Estimated by a model fitted to DFT

surrogate r2SCAN+rVV10 gives Be(0001) on Ta3N5(011) (pseudobrookite structure) (remark: this method failed its lab check) a work of separation of 1.3 J/m².